Rough figures, taken from calculations and perturbed at random.

For reference, the approximate hybrid DFT (HSE06) association energy (> 0 is attractive) for neutral pair from neutral constituents for the complex formed by yttrium at the lanthanum position and a native oxygen interstitial in hexagonal La2O3 is about 0.1 eV.
Next is the complex formed by niobium at the hafnium position and a native oxygen interstitial in monoclinic HfO2, where approximate hybrid DFT (HSE06) puts the association energy (> 0 is attractive) for neutral pair from neutral constituents at 0.66 eV.
The predicted association energy (> 0 is attractive) for neutral pair from neutral constituents for the complex formed by a substitutional phosphorus impurity and a substitutional phosphorus impurity in cubic diamond (C) (remark: P_C–P_C(0) has rearranged away from the named sites; the host may rearrange around P_C–P_C(0)), using approximate hybrid DFT (HSE06), is about 1.46 eV.
Question: For the complex formed by aluminum at the yttrium position and germanium at the yttrium position in cubic Y2O3, what is the association energy (> 0 is attractive) for neutral pair from neutral constituents in approximate hybrid DFT (HSE06)? Answer: 0.52 eV.
Entry for the complex formed by carbon at the aluminum position and fluorine at the oxygen position in α-Al2O3 (R-3c) (remark: C_Al–F_O can rearrange into a lower defect): approximate hybrid DFT (HSE06) association energy (> 0 is attractive) for neutral pair from neutral constituents = 4.1 eV.
System: Mg on Ga's site next to interstitial F in wurtzite GaN (P63mc) (remark: Mg_Ga–F_i can rearrange into a lower defect; F_i can rearrange into a lower defect); functional: approximate hybrid DFT (HSE06); association energy (> 0 is attractive) for neutral pair from neutral constituents: 2.1 eV.
Result for the complex formed by tin at the germanium position and a fluorine interstitial in zinc-blende Si0.5Ge0.5 (F-43m, alloy with ordered site occupancy) (remark: Sn_Ge–F_i(0) may not be converged; Sn_Ge(0) can rearrange into a lower defect; F_i can rearrange into a lower defect), approximate hybrid DFT (HSE06) level, association energy (> 0 is attractive) for neutral pair from neutral constituents: 0.5 eV.
The table lists the approximate hybrid DFT (HSE06) association energy (> 0 is attractive) for neutral pair from neutral constituents for the complex formed by hafnium at the lanthanum position and an oxygen-site vacancy in hexagonal La2O3 (remark: a level of Hf_La(0) may be missing) as about 0.22 eV.
Entry for the complex formed by a substitutional germanium impurity and a substitutional germanium impurity in C (Fd-3m): approximate hybrid DFT (HSE06) association energy (> 0 is attractive) for neutral pair from neutral constituents = about -2.86 eV.
If approximate hybrid DFT (HSE06) is used for Cu on Ga's site next to Te on As's site in zinc-blende GaAs (F-43m), the resulting association energy (> 0 is attractive) for neutral pair from neutral constituents is about 1.93 eV.
For the complex formed by carbon at the silicon position and a native oxygen interstitial in α-quartz SiO2, the association energy (> 0 is attractive) for neutral pair from neutral constituents at the approximate hybrid DFT (HSE06) level of theory is 1.02 eV.
Using approximate hybrid DFT (HSE06), we find that the association energy (> 0 is attractive) for neutral pair from neutral constituents for the complex formed by carbon at the aluminum position and carbon at the aluminum position in corundum (Al2O3) (remark: the host may rearrange around C_Al–C_Al(0); C_Al–C_Al(0) may not be converged) is 5.49 eV.
The approximate hybrid DFT (HSE06) functional places the association energy (> 0 is attractive) for neutral pair from neutral constituents for the complex formed by an oxygen-site vacancy and a hydrogen interstitial in C-type Sc2O3 (remark: the atom fills the vacancy) at about 3.47 eV.
We report the approximate hybrid DFT (HSE06) association energy (> 0 is attractive) for neutral pair from neutral constituents for Al on Si's site next to B on Si's site in diamond cubic Si (Fd-3m) (remark: Al_Si–B_Si(0) may not be converged) as 0.12 eV.
The association energy (> 0 is attractive) for neutral pair from neutral constituents for Si on Hf's site next to Si on Hf's site in HfO2 (Pca21), according to approximate hybrid DFT (HSE06), is about 1.50 eV.
Modelling Sc on Hf's site next to W on Hf's site in HfZrO4 (Pc, an ordered alloy) with approximate hybrid DFT (HSE06), one finds that the association energy (> 0 is attractive) for neutral pair from neutral constituents is 3.2 eV.
